{"formula": "β-Ga2O3/β-Al1.5In0.5O3 on β-Al1.5Ga0.5O3(−201)", "xc": "an ML model of a dielectric-dependent hybrid + spin-orbit coupling", "remark": "this method failed a lab check", "hole barrier from the first layer into the second [eV]": -0.03}
{"formula": "Ca0.5Pb0.5Zr0.5Ge0.5O3/SrZrO3 on KTaO3(001)", "xc": "an ML model of a dielectric-dependent hybrid + spin-orbit coupling", "remark": "this method failed a lab check", "hole barrier from the first layer into the second [eV]": 1.50}
{"formula": "junction between Ba0.5Pb0.5Hf0.25Ti0.75O3 and KTa0.25Nb0.75O3, strained to PbZr0.75Sn0.25O3 (001)", "xc": "an ML model of a dielectric-dependent hybrid + spin-orbit coupling", "remark": "this method failed a lab check", "hole barrier from the first layer into the second [eV]": 0.33}
{"formula": "junction between BaZr0.75Hf0.25O3 and LaAlO3, strained to SrTiO3 (001)", "xc": "an ML model of a dielectric-dependent hybrid + spin-orbit coupling", "remark": "this method failed a lab check", "hole barrier from the first layer into the second [eV]": -0.32}
{"formula": "junction between β-(Al0.25Ga0.75)2O3 and β-Al1.25In0.25Ga0.5O3, strained to β-In0.25Ga1.75O3 (−201)", "xc": "an ML model of a dielectric-dependent hybrid + spin-orbit coupling", "remark": "this method failed a lab check", "hole barrier from the first layer into the second [eV]": 0.16}
{"formula": "K0.5Ag0.5Nb0.75Sb0.25O3/BaHf0.75Ti0.25O3 on BaTiO3(001)", "xc": "an ML model of a dielectric-dependent hybrid + spin-orbit coupling", "remark": "this method failed a lab check", "hole barrier from the first layer into the second [eV]": 0.30}
{"formula": "junction between Sr0.5Pb0.5Hf0.5Sn0.5O3 and KTaO3, strained to PbZrO3 (001)", "xc": "an ML model of a dielectric-dependent hybrid + spin-orbit coupling", "remark": "this method failed a lab check", "hole barrier from the first layer into the second [eV]": 0.45}
{"formula": "BaZrO3/PbSnO3 on Ba0.5Ca0.5Hf0.75Ge0.25O3(001)", "xc": "an ML model of a dielectric-dependent hybrid + spin-orbit coupling", "remark": "this method failed a lab check", "hole barrier from the first layer into the second [eV]": -0.79}
{"formula": "junction between KTa0.75Nb0.25O3 and La0.5Bi0.5LuO3, strained to LaSc0.25In0.75O3 (001)", "xc": "an ML model of a dielectric-dependent hybrid + spin-orbit coupling", "remark": "this method failed a lab check", "hole barrier from the first layer into the second [eV]": -0.76}
{"formula": "junction between La0.5Bi0.5Al0.75Sc0.25O3 and K0.5Ag0.5Ta0.25Nb0.75O3, strained to LaScO3 (001)", "xc": "an ML model of a dielectric-dependent hybrid + spin-orbit coupling", "remark": "this method failed a lab check", "hole barrier from the first layer into the second [eV]": -0.05}
{"formula": "junction between SrZr0.75Hf0.25O3 and AgTaO3, strained to SrZrO3 (001)", "xc": "an ML model of a dielectric-dependent hybrid + spin-orbit coupling", "remark": "this method failed a lab check", "hole barrier from the first layer into the second [eV]": -1.04}
{"formula": "junction between β-Al0.5In0.5GaO3 and β-(Al0.25Ga0.75)2O3, strained to β-Al1.5In0.25Ga0.25O3 (001)", "xc": "an ML model of a dielectric-dependent hybrid + spin-orbit coupling", "remark": "this method failed a lab check", "hole barrier from the first layer into the second [eV]": 0.28}
{"formula": "β-Ga2O3/β-Al0.25Ga1.75O3 on β-Al1.25In0.25Ga0.5O3(010)", "xc": "an ML model of a dielectric-dependent hybrid + spin-orbit coupling", "remark": "this method failed a lab check", "hole barrier from the first layer into the second [eV]": -0.03}
{"formula": "Sr0.5Ca0.5TiO3/KTaO3 on PbHfO3(001)", "xc": "an ML model of a dielectric-dependent hybrid + spin-orbit coupling", "remark": "this method failed a lab check", "hole barrier from the first layer into the second [eV]": 0.30}
{"formula": "β-In0.25Ga1.75O3/β-Al0.5In0.5GaO3 on β-Al0.5Ga1.5O3(001)", "xc": "an ML model of a dielectric-dependent hybrid + spin-orbit coupling", "remark": "this method failed a lab check", "hole barrier from the first layer into the second [eV]": -0.24}
{"formula": "junction between SrZrO3 and K0.5Ag0.5NbO3, strained to LaAl0.25Sc0.75O3 (001)", "xc": "an ML model of a dielectric-dependent hybrid + spin-orbit coupling", "remark": "this method failed a lab check", "hole barrier from the first layer into the second [eV]": -0.86}
{"formula": "junction between β-Al0.25In0.5Ga1.25O3 and β-(In0.125Ga0.875)2O3, strained to β-Ga2O3 (001)", "xc": "an ML model of a dielectric-dependent hybrid + spin-orbit coupling", "remark": "this method failed a lab check", "hole barrier from the first layer into the second [eV]": 0.17}
{"formula": "Ba0.5Pb0.5ZrO3/KTaO3 on SrTiO3(001)", "xc": "an ML model of a dielectric-dependent hybrid + spin-orbit coupling", "remark": "this method failed a lab check", "hole barrier from the first layer into the second [eV]": 1.05}
{"formula": "junction between β-Sc2O3 and β-Al0.25In0.25Ga1.5O3, strained to β-AlGaO3 (−201)", "xc": "an ML model of a dielectric-dependent hybrid + spin-orbit coupling", "remark": "this method failed a lab check", "hole barrier from the first layer into the second [eV]": -0.02}
{"formula": "β-Al1.25In0.5Ga0.25O3/β-AlIn0.25Ga0.75O3 on β-Al0.5In0.25Ga1.25O3(010)", "xc": "an ML model of a dielectric-dependent hybrid + spin-orbit coupling", "remark": "this method failed a lab check", "hole barrier from the first layer into the second [eV]": -0.07}
{"formula": "junction between SrSnO3 and AgTaO3, strained to BaTiO3 (001)", "xc": "an ML model of a dielectric-dependent hybrid + spin-orbit coupling", "remark": "this method failed a lab check", "hole barrier from the first layer into the second [eV]": -1.18}
{"formula": "junction between Ba0.5Ca0.5Sn0.5Ti0.5O3 and NaSbO3, strained to YScO3 (001)", "xc": "an ML model of a dielectric-dependent hybrid + spin-orbit coupling", "remark": "this method failed a lab check", "hole barrier from the first layer into the second [eV]": 0.34}
{"formula": "junction between AgNbO3 and LaScO3, strained to LaScO3 (001)", "xc": "an ML model of a dielectric-dependent hybrid + spin-orbit coupling", "remark": "this method failed a lab check", "hole barrier from the first layer into the second [eV]": 0.88}
{"formula": "junction between β-AlIn0.25Ga0.75O3 and β-Al0.25In0.5Ga1.25O3, strained to β-In0.25Ga1.75O3 (010)", "xc": "an ML model of a dielectric-dependent hybrid + spin-orbit coupling", "remark": "this method failed a lab check", "hole barrier from the first layer into the second [eV]": -0.18}
{"formula": "junction between β-(Al0.375Ga0.625)2O3 and β-AlGaO3, strained to β-Al0.75In0.5Ga0.75O3 (010)", "xc": "an ML model of a dielectric-dependent hybrid + spin-orbit coupling", "remark": "this method failed a lab check", "hole barrier from the first layer into the second [eV]": 0.04}
{"formula": "β-Al1.5In0.25Ga0.25O3/β-Al1.25Ga0.75O3 on β-Al0.5In0.5GaO3(010)", "xc": "an ML model of a dielectric-dependent hybrid + spin-orbit coupling", "remark": "this method failed a lab check", "hole barrier from the first layer into the second [eV]": -0.14}
{"formula": "AgTa0.25Nb0.75O3/KNbO3 on Sr0.5Pb0.5Zr0.25Ti0.75O3(001)", "xc": "an ML model of a dielectric-dependent hybrid + spin-orbit coupling", "remark": "this method failed a lab check", "hole barrier from the first layer into the second [eV]": 0.60}
{"formula": "β-In0.25Ga1.75O3/β-AlIn0.5Ga0.5O3 on β-Al0.5In0.5GaO3(001)", "xc": "an ML model of a dielectric-dependent hybrid + spin-orbit coupling", "remark": "this method failed a lab check", "hole barrier from the first layer into the second [eV]": 0.07}
{"formula": "junction between SrHf0.25Ti0.75O3 and Y0.5Bi0.5Al0.25Sc0.75O3, strained to Sr0.5Pb0.5Hf0.75Ge0.25O3 (001)", "xc": "an ML model of a dielectric-dependent hybrid + spin-orbit coupling", "remark": "this method failed a lab check", "hole barrier from the first layer into the second [eV]": -0.70}
{"formula": "junction between K0.5Na0.5Ta0.5Nb0.5O3 and KTa0.25Nb0.75O3, strained to KTa0.75Nb0.25O3 (001)", "xc": "an ML model of a dielectric-dependent hybrid + spin-orbit coupling", "remark": "this method failed a lab check", "hole barrier from the first layer into the second [eV]": -0.02}
{"formula": "YAlO3/NaSbO3 on KTaO3(001)", "xc": "an ML model of a dielectric-dependent hybrid + spin-orbit coupling", "remark": "this method failed a lab check", "hole barrier from the first layer into the second [eV]": 0.42}
{"formula": "Ba0.5Pb0.5Hf0.5Sn0.5O3/PbTiO3 on PrScO3(001)", "xc": "an ML model of a dielectric-dependent hybrid + spin-orbit coupling", "remark": "this method failed a lab check", "hole barrier from the first layer into the second [eV]": -0.82}